Surrogate-model predictions

| Compound | Symmetry | System | Functional | Result |
|---|---|---|---|---|
| 2H-MoS2 | - | P substituting for S immediately neighbouring a single Mn interstitial | ML-predicted HSE06 | neutral binding energy 2.08 eV |
| monoclinic HfO2 | P21/c | one Cu atom in an interstitial position as a nearest neighbour of one Cd atom in place of a host Hf atom | ML-predicted HSE06 | defect-pair binding energy for Cd_Hf(-1) + Cu_i(+2) → Cd_Hf–Cu_i(+1) 1.57 eV |
| rhombohedral perovskite LaAlO3 | - | Ag_La-Nb_Al pair | ML-predicted HSE06 | binding energy (positive if they attract) (Ag_La(0) + Nb_Al(+2) → Ag_La–Nb_Al(+2)) 0.39 eV |
| InGaZnO4 | P2/m | one Li atom in place of a host Zn atom next to one Y atom in place of a host Zn atom, an ordered alloy | ML-HSE06 | reaction energy gain for Li_Zn(-1) + Y_Zn(+1) → Li_Zn–Y_Zn(0) 0.52 eV |
| baddeleyite (ZrO2) | - | C_Zr substitutional defect next to Al on the Zr sublattice | surrogate HSE06 | energy released by the reaction Al_Zr(0) + C_Zr(+1) → Al_Zr–C_Zr(+1) 1.03 eV |
| 2H-WSe2 | P63/mmc | Mg_W-Re_W complex | ML-HSE06 | binding energy (positive if they attract) (Mg_W(-1) + Re_W(+1) → Mg_W–Re_W(0)) 0.65 eV |
| hexagonal BN | - | La_B-V_N pair | ML-estimated HSE06 | energy released by the reaction La_B(0) + v_N(0) → La_B–v_N(0) 4.32 eV |
| germanium | - | Mg_Ge-V_Ge complex | surrogate HSE06 | binding energy of the neutral pair 1.73 eV |
| beta-Ga2O3 | - | Fe on Ga's site next to interstitial F | ML-predicted HSE06 | binding energy when E_F lies at the host's own trapped hole's level -0.03 eV |
| α-Al2O3 | - | Zn on the Al sublattice as a nearest neighbour of an interstitial F atom | estimated HSE06 | stabilization energy of the pair in Zn_Al(0) + F_i(+1) → Zn_Al–F_i(+1) 0.46 eV |
| 4H-SiC | - | complex of Mg at a C site and interstitial Co | estimated HSE06 | binding energy (positive if they attract) (between neutral defects) 3.12 eV |
| diamond cubic Si | Fd-3m | interstitial Li next to interstitial Mn | ML-predicted HSE06 | E_B (neutral) 0.49 eV |
| In0.5Ga0.5As, with In and Ga in alternate (001) planes (the real alloy is mostly random) | - | nearest-neighbor pair of a nitrogen atom at an interstitial site and lutetium in place of one indium atom | ML-HSE06 | binding energy of the complex formed via Lu_In(0) + N_i(+1) → Lu_In–N_i(+1) 0.37 eV |
| zinc-blende GaAs | F-43m | one Ge atom in place of a host Ga atom with Be on the Ga sublattice as its nearest neighbour | ML-predicted HSE06 | binding energy for Be_Ga(-1) + Ge_Ga(+1) → Be_Ga–Ge_Ga(0) 0.27 eV |
| wurtzite ZnO | P63mc | substitutional Na on the Zn site adjacent to one Be atom in an interstitial position | ML-estimated HSE06 | binding energy (positive if they attract) (between neutral defects) 4.11 eV |
| cubic diamond (C) | - | Ti substituting for C adjacent to interstitial Li | ML-estimated HSE06 | binding energy when E_F lies at mid-gap 1.03 eV |